Machine-learning estimates, not calculations

wurtzite BeO, K on Be's site next to Si on O's site
functional: ML-estimated HSE06
pair binding energy (K_Be(-1) + Si_O(+1) → K_Be–Si_O(0)): 3.41 eV

silicon, interstitial Mn next to interstitial Mn
functional: ML-HSE06
binding energy with the Fermi level at the valence band's top: -0.04 eV

SiC (space group F-43m), vacancy-mediated Cr diffusion, 3C, on Si's site, paired with a vacancy of Si, charge -1
functional: ML-estimated r2SCAN
hopping barrier for long-range diffusion: 4.19 eV

wurtzite AlN, Cr_i-Na_i pair
functional: surrogate HSE06
fixed-charge binding energy (q = -1): 1.34 eV

zinc-blende ZnSe, Sc_Zn-Sn_Zn pair
functional: ML-predicted HSE06
binding energy (positive if they attract) (Sc_Zn(+1) + Sn_Zn(+2) → Sc_Zn–Sn_Zn(+3)): -0.59 eV

SiO2, I_int carrying total charge +1, α-quartz
functional: ML-predicted r2SCAN
migration barrier: 0.43 eV

polar orthorhombic HfO2, V_Hf-Mn_i pair
functional: ML-HSE06
remark: shallow levels aren't counted
transition level below conduction band (-5/-7): 0.01 eV

rutile SnO2, one Ba atom in place of a host Sn atom immediately neighbouring a single Mn atom replacing Sn
functional: ML-HSE06
binding energy of the pair in charge state 0: 1.48 eV

diamond-cubic Ge (space group Fd-3m), complex of a germanium vacancy and interstitial carbon
functional: ML-HSE06
remark: shallow levels aren't counted
ε(-1/-2) − E_V: 0.52 eV

zinc-blende GaP, Sr_Ga-N_i complex
functional: ML-estimated HSE06
charge-neutral pair binding energy: 1.12 eV

zinc-blende CdTe, first-neighbour pair formed by one Co atom in an interstitial position and one Al atom in place of a host Cd atom
functional: estimated HSE06
energy lowering upon pairing, Al_Cd(+1) + Co_i(+1) → Al_Cd–Co_i(+2): -0.28 eV

wurtzite GaN, 0 state of Fe on interstitial sites
functional: ML-HSE06
long-range migration barrier: 0.96 eV

β-Ga2O3, P on Ga's site next to a vacancy of Ga
functional: surrogate HSE06
complex binding energy for total charge +2: 0.89 eV

monoclinic ZrO2, nearest-neighbor pair of a Be atom at an interstitial site and a Mg_Zr substitution
functional: ML-HSE06
binding energy (positive if they attract) (Fermi level at mid-gap): 1.67 eV

La2O3, Pd on interstitial sites carrying total charge +3, hexagonal
functional: ML-estimated HSE06
diffusion barrier: 1.26 eV

InGaZnO4 (space group P2/m), Mn atom at an interstitial site in charge state +1, ordered crystalline
functional: ML-predicted HSE06
migration barrier: 0.52 eV

sinoite (Si2N2O), C_O-P_Si complex
functional: estimated HSE06
remark: shallow levels aren't counted
E(+1/0) − E_VBM: 1.71 eV

bixbyite In2O3, Mo on In's site next to Si on In's site
functional: surrogate HSE06
defect-pair binding energy for Mo_In(+2) + Si_In(+1) → Mo_In–Si_In(+3): -0.1 eV

wurtzite ZnO (space group P63mc), vacancy left by a missing Zn atom adjacent to the C_O substitutional defect
functional: surrogate HSE06
fixed-charge binding energy for C_O(+4) + v_Zn(0) → C_O–v_Zn(+4): 6.17 eV

α-Al2O3, B on Al's site next to Cl on O's site
functional: ML-estimated HSE06
remark: shallow levels aren't counted
+3/+2 charge-state transition energy above the VBM: 0.07 eV

zinc-blende AlAs, one C atom in place of a host As atom immediately neighbouring Ca on the Al sublattice
functional: estimated HSE06
binding energy (positive if they attract) (C_As(-1) + Ca_Al(+1) → C_As–Ca_Al(0)): 0.68 eV

rutile GeO2, complex of Ca replacing a Ge atom and Zn at a Ge site
functional: ML-predicted HSE06
binding energy (Fermi level at the valence band's top): 1.04 eV

bixbyite Y2O3, first-neighbour pair formed by Ge on the Y sublattice and the Sn_Y substitutional defect
functional: ML-predicted HSE06
remark: shallow levels aren't counted
transition level above valence band (+2/0): 3.46 eV

fcc Pt, S_Pt + V_Pt complex
functional: estimated r2SCAN
rate-limiting migration barrier: 0.91 eV

zinc-blende GaAs, nearest-neighbor pair of an As vacancy and a W_Ga substitution
functional: ML-HSE06
remark: shallow levels aren't counted
position of the 0/-1 level above the VBM: 1.06 eV

BN (space group F-43m), Be_B-Ti_B pair
functional: estimated HSE06
binding energy at E_F = mid-gap: 0.86 eV

molybdenite (MoS2) (space group P63/mmc), 1NN complex of a single Al atom replacing Mo with one H atom in an interstitial position
functional: ML-estimated HSE06
remark: shallow levels aren't counted
0/-1 thermodynamic level (from VBM): 0.03 eV

orthorhombic YF3, La interstitial in charge state +3
functional: estimated HSE06
migration barrier: 2.13 eV

zinc-blende ZnS, C on S's site next to Cl on S's site
functional: surrogate HSE06
binding energy of the complex formed via C_S(-2) + Cl_S(+1) → C_S–Cl_S(-1): 1.01 eV

diamond, interstitial Cr next to interstitial Na
functional: ML-predicted HSE06
remark: shallow levels aren't counted
ε(+1/0) referenced to the valence band edge: 3.48 eV

rutile (TiO2), single Be atom replacing Ti and Nb occupying one Ti site on neighbouring sites
functional: estimated HSE06
pair binding energy for a Fermi level at the host's own trapped hole's level: 0.14 eV